Approximate values from a learned model for real and hypothetical materials.

Calculations on a lithium atom occupying a zinc lattice site in monoclinic magnesium zinc sulfide (Mg2ZnS3) (Cc) (in the growth limit that most favours this defect) with ML-r2SCAN with HSE06 band edges (remark: further charges may be stable) yield a defect formation energy with E_F halfway between the VBM and CBM of 0.10 eV.
With ML-r2SCAN+rVV10, we obtain for the (0001) rhombohedral LiNdPo2 surface (R-3m) (remark: 4f levels left out) an ionization energy of 4.27 eV.
With an ML model of a dielectric-dependent hybrid + spin-orbit coupling, we obtain for La0.5Bi0.5Al0.75Sc0.25O3/AgTaO3, coherently strained to (001)-oriented Ba0.5Pb0.5Zr0.5Sn0.5O3 (remark: this method failed a lab check) a band offset CBM(second layer) − CBM(first layer) of -0.43 eV.
Calculations on amorphous Ta39Si28Hf19Mg14 oxide with ML-r2SCAN+rVV10 (remark: a learned potential made the glass) yield a formation energy per atom (E_form) of -3.12 eV/atom.
With ML-r2SCAN meta-GGA, we obtain for triclinic copper cobalt oxide (Cu2CoO4) (P-1) a valence-band hole effective mass of 2.57 m0.
With ML-RPBE, we obtain for the (2-1-11) trigonal Zr6C2N surface (P-31m) a RPBE adsorption energy of Cl of -2.92 eV.
With ML-r2SCAN with HSE06 band edges, we obtain for a tin atom occupying a calcium lattice site in orthorhombic calcium hydride (CaH2) (Pnma) (in the growth limit that most favours this defect) (remark: further charges may be stable) a defect formation energy with E_F halfway between the VBM and CBM of 2.58 eV.
With ML-r2SCAN+rVV10, we obtain for tetragonal Sr3SbF9 (P4/nmm) (remark: without LO-TO splitting) an ω_max(Γ) of 475 cm-1.
With ML-r2SCAN meta-GGA, we obtain for monoclinic Fe-V-Pt compound Fe4VPt2 (C2/m) an enthalpy of formation of -0.24 eV/atom.
Calculations on a dilute Cu impurity in hexagonal titanium (Ti) (P63/mmc) with ML-r2SCAN meta-GGA yield a heat of solution ΔH_sol from the pure element of 0.38 eV.
Calculations on P dissolved in Ru at 800 K with ML-r2SCAN meta-GGA yield a GB segregation free energy of -1.39 eV.
Calculations on amorphous Zr0.8Ga0.2O1.9 on monolayer WS2 with ML-r2SCAN with hybrid band edges (remark: a learned potential made the glass; this method failed a lab check) yield a conduction-edge offset (insulator relative to the semiconductor) of 1.40 eV.
Calculations on orthorhombic SrCu2GeS4 (Pna21) with ML-r2SCAN+rVV10 (remark: without LO-TO splitting) yield an ω_max(Γ) of 408 cm-1.
Calculations on the (212) tetragonal Ti-Cd-Al compound TiCdAl2 surface (P4/mmm) with ML-r2SCAN meta-GGA yield a surface energy σ of 1.45 J/m².
Calculations on a dilute Co impurity in niobium (Nb) with ML-r2SCAN meta-GGA yield a heat of solution ΔH_sol from the pure element of 0.27 eV.
Calculations on tetragonal zinc holmium selenide (ZnHo2Se4) (I-4) with ML-r2SCAN meta-GGA yield an average linear thermal expansivity at T = 300 K of 11.0 ×10⁻⁶ K⁻¹.